triclinic Rb₂LiNbS₄ (P-1); ML-r2SCAN+rVV10; vibrational free energy (1000 K) -411 meV/atom
TlO2 (Pbca); ML-DFT (r2SCAN); vibrational free energy (1000 K) -320 meV/atom
monoclinic Ba₃ZnMg₄F₁₆ (Cm); ML-DFT (r2SCAN); vibrational free energy (1000 K) -295 meV/atom
As2Te2S (P3m1); ML-r2SCAN+rVV10; vibrational free energy (1000 K) -482 meV/atom
monoclinic ErSeBr (C2); ML-r2SCAN+rVV10; vibrational free energy (1000 K) -488 meV/atom
Co3NiSb3As (P21/m); ML-DFT (r2SCAN); vibrational free energy (1000 K) -381 meV/atom
rhombohedral CuRhF₆ (R-3); ML-DFT (r2SCAN); vibrational free energy (1000 K) -248 meV/atom
Ca3Ni4Ge4 (Immm); ML-DFT (r2SCAN); vibrational free energy (1000 K) -391 meV/atom
MnCoGe (P4/nmm); ML-DFT (r2SCAN); vibrational free energy (1000 K) -345 meV/atom
rhombohedral RaSc₃(BO₃)₄ (R32); ML-DFT (r2SCAN); vibrational free energy (1000 K) -165 meV/atom
Li3ScGaAuS4 (P63/mmc); ML-r2SCAN+rVV10; vibrational free energy (1000 K) -329 meV/atom
rhombohedral Rb₃Ru₂O₆ (R3); ML-DFT (r2SCAN); vibrational free energy (1000 K) -315 meV/atom
rhombohedral SrSc₂Se₄ (R-3m); ML-r2SCAN+rVV10; vibrational free energy (1000 K) -421 meV/atom
monoclinic NaAlBr₄ (P2₁/c); ML-DFT (r2SCAN); vibrational free energy (1000 K) -496 meV/atom
orthorhombic Sr₃C (Pnma); ML-DFT (r2SCAN); vibrational free energy (1000 K) -471 meV/atom
triclinic KNa₂Sb₃O₉ (P-1); ML-DFT (r2SCAN); vibrational free energy (1000 K) -233 meV/atom
tetragonal MgCd₂ZnSe₄ (I-4); ML-r2SCAN+rVV10; vibrational free energy (1000 K) -446 meV/atom
tuite (Ca₃(PO₄)₂); ML-DFT (r2SCAN); vibrational free energy (1000 K) -175 meV/atom
orthorhombic BaGa₂ (Imma); ML-DFT (r2SCAN); vibrational free energy (1000 K) -493 meV/atom
rhombohedral Zn₃Ni₆Sn₃P₄Se₆S₂ (R3m); ML-r2SCAN+rVV10; vibrational free energy (1000 K) -368 meV/atom
Tl3Bi3PuS8 (C2/c); ML-DFT (r2SCAN); vibrational free energy (1000 K) -499 meV/atom
Hf5Bi4 (I4/m); ML-DFT (r2SCAN); vibrational free energy (1000 K) -523 meV/atom
triclinic Sb₂SiSe₇ (P-1); ML-r2SCAN+rVV10; vibrational free energy (1000 K) -467 meV/atom
tetragonal CuGe₄Te₅ (I4/mmm); ML-r2SCAN+rVV10; vibrational free energy (1000 K) -523 meV/atom
Ba3V2S7 (C2); ML-DFT (r2SCAN); vibrational free energy (1000 K) -398 meV/atom
rhombohedral MgAl₂SiO₆ (R3); ML-r2SCAN+U; vibrational free energy (1000 K) -98 meV/atom
rhombohedral Y₂MgZrO₆ (R-3); ML-DFT (r2SCAN); vibrational free energy (1000 K) -228 meV/atom
orthorhombic SnO (P2₁2₁2₁); ML-DFT (r2SCAN); vibrational free energy (1000 K) -339 meV/atom
cubic RhSnTe (P2₁3); ML-DFT (r2SCAN); vibrational free energy (1000 K) -435 meV/atom
Cs2SiP2 (Ibam); ML-r2SCAN+rVV10; vibrational free energy (1000 K) -435 meV/atom
tetragonal Fe₅Pd₄ (I4/mmm); ML-DFT (r2SCAN); vibrational free energy (1000 K) -392 meV/atom
Sr2CaVO6 (P21/c); ML-DFT (r2SCAN); vibrational free energy (1000 K) -275 meV/atom